# Approximate values from a learned model for possibly hypothetical materials

formula; symmetry; system; method; remark; result
TaRu deposited on 4H-SiC (000-1); -; -; ML-r²SCAN; -; interfacial energy γ 1.23 J m-2
MgSeO4; Cmcm; -; ML-r²SCAN; -; electronic dielectric constant 2.85
monoclinic LaMg2Zn3P7; P21/c; (011) surface plane; ML-r²SCAN; -; surface energy γ 0.75 J m-2
HfRh deposited on CdSe (000-1); -; -; ML-r²SCAN; -; interfacial energy γ -0.05 J m-2
film of Cu3Au (111) on α-silicon nitride-structured Si3N4 (0001); -; -; ML-r2SCAN+rVV10; this method failed a lab check; ideal work of separation 1.61 J m-2
Au3Ni/HfSiO4 interface; -; -; ML-r²SCAN; a learned potential made the glass; unrelaxed work of separation 0.38 J m-2
tetragonal BaIn2Te4; I-4; (103) surface plane; ML-r²SCAN; -; surface energy γ 0.33 J m-2
orthorhombic ZrPd2Zn; Pmmn; -; ML-r²SCAN; without LO-TO splitting; highest Γ-point phonon frequency 203 1/cm
CuGaS2 (110)/NiAs (10-10) stack; -; -; ML-r2SCAN+rVV10; this method failed a lab check; ideal work of separation 0.77 J m-2
bilayer V3GeTe6; -; -; ML-r2SCAN+rVV10; this method failed a lab check; W_sep 0.351 J m-2
cubic Zn4TeO7; F-43m; -; ML-r2SCAN+U; -; shear modulus of elasticity 35.8 GPa
amorphous 93.3HfO2-3.6Al2O3-3.1TiO2 (mol%); -; -; ML-r2SCAN with HSE06's shift; "a learned potential made the glass; this method failed a lab check"; predicted Tauc gap energy ET 4.82 eV
GaSb/InAs0.0625P0.9375 on InP(110); -; -; ML-HSE06+SOC; this method failed a lab check; valence band lineup (GaSb measured from InAs0.0625P0.9375) 1.27 eV
amorphous 76.4MgO-12.4Ga2O3-11.2WO3 (mol%); -; -; ML-r2SCAN+rVV10; a learned potential made the glass; formation energy -2.60 eV/atom
CrSi on 6H-SiC(000-1); -; -; ML-r²SCAN; -; interfacial energy γ 2.36 J m-2
β-Al0.75In0.5Ga0.75O3/β-Al0.75Ga1.25O3 on β-Al0.75In0.5Ga0.75O3(010); -; -; an ML model of a dielectric-dependent hybrid+SOC; this method failed a lab check; conduction band lineup (β-Al0.75Ga1.25O3 measured from β-Al0.75In0.5Ga0.75O3) 0.67 eV